compound & space group & case & theory & remark & result \\
\hline
Ru$_{2}$Si contact on AlAs (110) & - & - & ML-r²SCAN & - & interface energy 1.03 J m⁻² \\
Pd5C3Bi & P-3 & (02-21) surface & ML-RPBE & - & oxygen adsorption energy calculated with the RPBE functional 0.69 eV \\
YSn3 on CdZnTe2(110) & - & - & ML-r²SCAN & - & interface energy -0.09 J m⁻² \\
As (01-12) contact to ML HfS$_{2}$ & - & - & ML-r2SCAN+rVV10 with HSE06 band edges & this method failed a lab check & Schottky barrier Φ$_{n}$ 0.25 eV \\
Cd(SCN)2 & C2/m & at 300 K & ML-r2SCAN+rVV10 & - & lattice thermal conductivity κ$_{pure}$ of isotopically pure material 1.71 W/m-K \\
Al (100) deposited on RbIO$_{3}$ (11-20) & - & - & ML-r2SCAN+rVV10 with HSE06 band edges & this method failed a lab check & Schottky barrier Φ$_{n}$ 1.05 eV \\
Cs4ZrO4 & P21/c & - & ML-r²SCAN & - & bulk modulus B$_{0}$ 26.1 GPa \\
Al0.5625Ga0.4375As0.9375P0.0625/In0.4375Al0.5625As0.375P0.625 on In0.625Ga0.375P(110) & - & - & ML-HSE06 with spin–orbit coupling & this method failed a lab check & CBO (second layer − the first layer) -0.12 eV \\
Zn3PdF8 & P2/c & - & ML-r²SCAN & - & effective mass of electrons 16.2 mₑ \\
Yb$_{2}$Zn$_{17}$ & R-3m, no. 166 & - & ML-r²SCAN & - & rigidity modulus 54 GPa \\
BaCr$_{2}$(As$_{2}$O$_{7}$)$_{2}$ & P-1, no. 2 & (0 0 1) facet, from the bulk band edges & ML-HSE06 & - & IP 7.60 eV \\
Ca$_{2}$MgScAlSiO$_{8}$ & P2$_{1}$/m, no. 11 & - & ML-HSE06 & - & predicted band gap E$_{g}$ 6.16 eV \\
Zr$_{5}$V$_{3}$O$_{12}$Br & P6$_{3}$/m, no. 176 & substitutional Nb impurity at the Zr site & ML-HSE06 & further charges may be stable & (+/0) charge transition level above the VBM 1.10 eV \\
Li$_{4}$Hf$_{2}$Co$_{3}$Ag$_{3}$O$_{16}$ & P-1, no. 2 & - & ML-r2SCAN+U & - & ΔH$_{f}$ -1.59 eV per atom \\
Sc$_{7}$Hf$_{2}$Nb$_{2}$ & Imm2, no. 44 & hafnium–niobium anti-site defect pair, charge: 0 & ML-r²SCAN & - & site-exchange energy for two neighboring atoms -0.11 eV \\
Ag3Au4Ga2 & C2/m & - & ML-r²SCAN & - & rigidity modulus 20.6 GPa \\
ZrWO4 & I41/amd & - & ML-r2SCAN+U and HSE06 & - & ε(0) 22.5 \\
C$_{16}$H$_{21}$NO$_{2}$ & P2$_{1}$, no. 4 & (2 0 -1) facet, from the bulk band edges & ML-HSE06 & - & IP 5.87 eV \\
Ca$_{3}$Pd$_{4}$Si$_{4}$ & Immm, no. 71 & (1 0 3) facet & ML-r2SCAN+rVV10 & - & E$_{vac}$ − E$_{F}$ 3.69 eV \\
SrRu2B2 & Fddd & (111) surface & ML-r²SCAN & - & specific surface energy 1.35 J m⁻² \\
amorphous Zn78Ca10Ni8Si4 oxide & - & - & ML-r2SCAN with HSE06's shift & a learned potential made the glass; this method failed a lab check & predicted Tauc-plot optical bandgap 2.54 eV \\
C2/m MgMoO4(110) on Fm-3m SrF2(111) & - & - & ML-r2SCAN+rVV10 & this method failed a lab check & work of separation 0.56 J m⁻² \\
HfGe$_{2}$ (001) deposited on BaO$_{2}$H$_{2}$ (10-1) & - & - & ML-r2SCAN+rVV10 with HSE06 band edges & this method failed a lab check & Schottky barrier Φ$_{n}$ 2.66 eV \\
a-HfSiO$_{4}$ with a TcTa metal gate & - & - & ML-r²SCAN & a learned potential made the glass; this method failed a lab check & EWF 4.20 eV \\
BaGe$_{0.5}$Sn$_{0.5}$O$_{3}$/PbGe$_{0.5}$Hf$_{0.5}$O$_{3}$ heterostructure on KTaO$_{3}$(001) & - & - & an ML model of a dielectric-dependent hybrid with spin–orbit coupling & this method failed a lab check & CBO (second layer − the first layer) 2.15 eV \\
SrMgSbF & P4/nmm, no. 129 & H interstitial defect, at the defect's most favorable μ limit & ML-r2SCAN with HSE06 band edges & further charges may be stable & formation energy for E$_{F}$ in the middle of the band gap 1.63 eV \\
Cu$_{3}$Au (111) contact to ML HfS$_{2}$ & - & - & ML-r2SCAN+rVV10 & - & unrelaxed W$_{sep}$ 0.80 J m⁻² \\
GeSiTe$_{2}$ & R3m, no. 160 & (11-20) facet & ML-r2SCAN+rVV10 & - & IP 4.62 eV \\
amorphous Si$_{20.1}$La$_{10.8}$Y$_{5}$O$_{64}$ & - & - & ML-HSE06 & a learned potential made the glass & predicted bandgap energy with band tails included 5.79 eV \\
PaFe$_{3}$ & P2$_{1}$, no. 4 & (1 0 -1) facet & an ML model of the study of adsorption in HSE06 (starting from r2SCAN+rVV10's structures) & - & ΔE_H* (HSE06) -0.84 eV \\
Al$_{4}$Pt$_{2}$Mg & R-3m, no. 166 & - & ML-r²SCAN & - & bulk modulus B$_{0}$ 122 GPa \\
InS & Pnma, no. 62 & - & ML-r²SCAN & - & ΔH$_{f}$ -0.69 eV per atom \\